ML-DFT-r2SCAN predicts that the (10-11) surface of TaNbC2 (P63/mmc) has a surface energy of 2.78 J/m2.
ML-r²SCAN+rVV10 predicts that Be(0001) bonded to Sr2TiO4(001) (remark: this method failed a lab check) has a work of separation of 0.92 J/m².